According to ML-r²SCAN+U and HSE06, triclinic FeO8P2Th2 in P-1 has an IIR of the strongest band of 2070 km/mol.

According to ML-r2SCAN meta-GGA, orthorhombic MgS2Sc3 in Immm has a hydrostatic bulk modulus of 75 GPa.

According to ML-r2SCAN meta-GGA, ScNi2Sn3 in P-4 has a volume of 19.3 Å3/atom.

At the ML-r²SCAN shifted to the HSE06 gap level, monoclinic ClDyS in P21/c shows a direct optical absorption coefficient α at λ = 589 nm of 0.0 per μm.

At the ML-r²SCAN shifted to the HSE06 gap level, hexagonal HLaSe in P-6m2 shows a RI (long-wavelength limit) of 2.63.

According to ML-r2SCAN meta-GGA, hexagonal Cu10MoPd3Pt13 in P63/mmc has a longitudinal elastic wave velocity (vl) of 4.49 km s⁻¹.

At the ML-r2SCAN meta-GGA level, tetragonal AgAs4Ni2Pd in I4/mcm shows an interband ε2 at 1.5 eV of 30.7.

According to ML-r2SCAN meta-GGA, rhombohedral Cu2PtSc4Zn in R-3m has a product of electrical resistivity ρ and carrier mean free path λ of 13.5 ×10⁻¹⁶ Ω m².

According to ML-r²SCAN+rVV10, monoclinic Al4Rb6Sb9Sn2 in C2 (at 300 K) has a median heat-carrier lifetime of 12.0 ps.

According to ML-r2SCAN meta-GGA, orthorhombic Cu2IrRh in Cmcm has a reflectivity (450 nm) of 66.2 %.

At the ML-GW (G0W0@r²SCAN) level, monoclinic Be2Ge2N3P in C2 shows an estimated E_gap with SO coupling of 3.75 eV.

At the ML-r2SCAN meta-GGA level, orthorhombic In2Pd3ZnZr3 in Cmcm shows a reflectivity (650 nm) of 56.4 %.

According to ML-r2SCAN meta-GGA, ScNiFeAu in I-4m2 has a reflectivity (633 nm) of 57.5 %.

At the ML-r²SCAN+rVV10 with HSE06 band edges level, F-43m LiAlSi(100) on R-3 BiI3(01-12) shows a conduction band discontinuity ΔEc (positive if higher in LiAlSi) of 0.18 eV.

According to ML-r2SCAN meta-GGA, triclinic ClLuO4W in P-1 has a zero-point energy of 62.0 meV/atom.

At the ML-r²SCAN+rVV10 with HSE06 band edges level, Y2S3(10-1) (P21/m) on a Ba3P4(010) (Fdd2) substrate shows a conduction band discontinuity ΔEc (positive if higher in Y2S3) of -0.38 eV.

According to ML-r²SCAN+rVV10 shifted to the HSE06 gap, monoclinic Cl9F3Li2Pb4Tl2 in C2/m has a birefringence Δn at long wavelengths of 0.058.

At the ML-r2SCAN meta-GGA level, orthorhombic AlIrLi3O5 in Pna21 shows a maximum piezoelectric energy-harvesting figure of merit (FOM) of 7.25 GPa.

According to ML-r2SCAN meta-GGA, monoclinic In2Pt6Sn3Y3 in Cm has a reflectivity (550 nm) of 50.4 %.

At the ML-r2SCAN meta-GGA level, tetragonal Ca4Cd35Hf2La6Sn3 in P-4m2 shows a shear wave velocity of 1.81 km s⁻¹.

At the ML-r2SCAN meta-GGA level, rhombohedral In2K3O43P9Ti14 in R3c (at 300 K) shows a 100 × κC/(κP + κC) of 38.6.

According to ML-r²SCAN+rVV10, trigonal PoTe in P-3m1 has a C_abs/V of a small sphere in water (400–700 nm) of 6.23 μm²/μm³.

At the ML-r2SCAN meta-GGA level, cubic Al8Os15Ta9 in F-43m shows an E_coh per atom of 7.51 eV/atom.

According to ML-r²SCAN shifted to the HSE06 gap, triclinic CuRbS4U in P-1 has a theoretical maximum power conversion efficiency of a 0.5 μm thick solar cell from direct absorption of 29.6 %.